Every entry in this file is a machine-learned estimate of what the listed functional would return, not a calculated or measured result. Some random noise has been added.

With ML-estimated HSE06, the pair stabilization energy (energy saved by combining two neutral defects into a neutral complex) for the Ta_Zn substitutional defect directly beside an extra Ti atom between lattice sites in zinc-blende ZnSe is 1.8 eV.
The ML-estimated r2SCAN result for the work of separation after relaxation of the Na(110)/Ru-ended caesium chloride-type RuSi(111) junction incorporating B impurities at 2.7e14 cm⁻² (remark: not checked against measurements) is 1.3 J/m2.
At the ML-estimated HSE06 level, the neutral-pair binding energy (positive when the pair is more stable than its separate neutral parts) for a complex of Re on a host lattice site and Ni on a host lattice site at nearest-neighbour separation in Si is about 0.7 eV.
For NiAl(110) in contact with VB(101) (CrB structure) across an interface containing 8.9 atoms of C per square nanometre (remark: this method has passed no lab check, and failed one on pairs that react), the interfacial work of separation (both surfaces relaxed, impurity retained by the one that binds it more strongly) at the ML-estimated r2SCAN+rVV10 level of theory is about 2.8 J/m2.
